Machine-learning estimates, not calculations

formula  symmetry  case  method  migration barrier [eV]
gallium(III) antimonide (GaSb)  -  migration of the Si_Ga–V_Ga pair, doubly negative  ML-HSE06 hybrid DFT  1.96
Sc2O3  Ia-3  Te migration by the vacancy mechanism, bixbyite, on O's site, paired with a vacancy of O, charge +2  surrogate HSE06 hybrid DFT  2.35
rocksalt zirconium mononitride  No. 225  migration of the P_Zr–V_Zr pair  estimated r2SCAN meta-GGA  3
zinc(II) selenide (ZnSe)  -  migration of the platinum interstitial, doubly positive  ML-estimated r2SCAN meta-GGA  0.67
bixbyite indium sesquioxide  No. 206  migration of the Ta_In–V_In pair, doubly negative  ML-predicted r2SCAN meta-GGA  2.87
BeO  P63mc  Bi migration by the interstitial mechanism, wurtzite, charge +3  ML-estimated HSE06 hybrid DFT  2.5
3C-carborundum  No. 216  migration of the chromium interstitial, triply positive  ML-HSE06 hybrid DFT  3.23
gallium(III) arsenide (GaAs)  -  migration of the aluminum interstitial, net charge 0  ML-predicted r2SCAN meta-GGA  1.27